ML-HSE06 gives non-crystalline Ga$_{19}$As$_{31}$Se$_{50}$ (at.%) (remark: a learned potential made the glass) a predicted bandgap without tail states of 2.08 eV. ML-r2SCAN predicts that the Nb–C exchange defect in Nb$_{4}$Fe$_{5}$SnGe$_{3}$AsC$_{2}$ (#99) (charge: 0) has a site-exchange energy for two neighboring atoms of 4.57 eV. an ML model of a dielectric-dependent hybrid+SOC gives BiScO3/Ba0.5Sr0.5TiO3 on Ba0.5Sr0.5Sn0.5Ge0.5O3(001) (remark: this method failed a lab check) a conduction band lineup (Ba$_{0.5}$Sr$_{0.5}$TiO$_{3}$ measured from BiScO$_{3}$) of -0.86 eV. ML-r2SCAN predicts that the (100) surface of Sc3Ti4Zn16In (P-43m) has a surface energy per unit area of 1.58 J m⁻². ML-r²SCAN+rVV10 with HSE06 band edges gives BaSO$_{4}$(001) covered by Ir(111) an electron barrier height of 4.75 eV. ML-r2SCAN gives Li$_{5}$Cu$_{4}$SbP$_{2}$S$_{12}$ (#9) a ΔE$_{f}$ of -0.73 eV/atom. ML-r2SCAN gives a-Mo$_{67}$Ti$_{33}$ (at.%) (remark: a learned potential made the glass; the modulus is about 15% above a fully relaxed glass's) a modulus of elasticity of 129 GPa. ML-r2SCAN predicts that copper(II) metaborate (CuB2O4) (I-42d) has a static relative permittivity of 6.9.